These calculated values have been blurred a little, so none is exact.

For the silicon–vacancy pair moving on the silver sublattice in Ag, the approximate r2SCAN binding energy between a solute atom and a vacancy (positive if favourable) is about 0.14 eV.
Question: For Pb on an InGaP2(110) substrate (remark: this method failed a lab check: a barrier's change between two contacts on one III–V crystal; this method failed a lab check: a barrier's change between two nitrides or other such compounds on Si or Ge), what is the p-type Schottky barrier height in approximate r2SCAN with HSE06 band edges? Answer: about 0.07 eV.
In approximate HSE06, the E_bind for EF = Ev + Eg/2 (> 0 is attractive) associated with the silicon-zinc pair (Si_Ga–Zn_Ga) in GaN is 0.36 eV.
The approximate r2SCAN data give the activation energy of the diffusion coefficient for the tantalum–vacancy pair moving on the molybdenum sublattice in Mo as about 4.9 eV.
Density functional theory with approximate HSE06 puts the E(0/1-) - E_VBM for the chlorine-molybdenum pair (Cl_S–Mo_W) in tungstenite (S2W) (P6_3/mmc, hexagonal) (remark: at or just beyond a band edge in HSE06) at about 1.34 eV.
If approximate r2SCAN is used for antimony interstitial migration in CSi (P6_3mc, hexagonal, 4H, +3 charge state), the resulting migration energy for two-dimensional diffusion in the (0 0 1) plane is 3.70 eV.
Using approximate dielectric-dependent hybrid+SOC, we find that the CBO (Sr0.5Pb0.5Hf0.25Ti0.75O3 relative to CaSn0.25Ti0.75O3) for CaSn0.25Ti0.75O3/Sr0.5Pb0.5Hf0.25Ti0.75O3 on CaSn0.25Ti0.75O3(001) (remark: this method failed a lab check: barrier for electrons) is about -0.4 eV.
The entry for the magnesium-oxygen pair (Mg_B–O_N) in h-BN (P6_3/mmc, hexagonal) records the approximate HSE06 E_bind for neutral pair from neutral constituents (> 0 is attractive) as 6.80 eV.
The approximate r2SCAN+rVV10 number for the interface separation energy of Sr4As2O(001) (I4/mmm) covered by InGaP2(001) (P-4m2) [zincblende (100)] is about 1.41 J/m2.
Based on approximate r2SCAN+rVV10 with HSE06 band edges, the VBO (SiC relative to CdSe) for the 4H SiC(11-20)/CdSe(11-20) (P6_3mc) heterojunction is estimated at -0.24 eV.
In this work, the metastable E_CBM - E(0/1-) for the germanium-hydrogen pair (Ge_Y–H_i) in bixbyite O3Y2 at the approximate HSE06 level is 1.21 eV.
Evaluating the segregation energy per defect for Rh Σ11(113) GB + S_Rh at the loose site with approximate r2SCAN (Ansatz, relaxing) gives about -1.22 eV.
The work of interfacial separation per unit area obtained with approximate r2SCAN+rVV10 for CuAu(101) on MoB(112) is 3.7 J/m2.
The approximate r2SCAN+rVV10 with HSE06 band edges number for the CBO (HfNCl relative to MoS2) of HfNCl/MoS2 bilayer is about 0.1 eV.
The approximate HSE06+SOC functional places the segregation energy with respect to a bulk site for P for Si in plane 1 (site 2, with 4 Si as neighbours) at a contact of amorphous Ti0.33Si0.67 on Si, sample 2 at -1.1 eV.
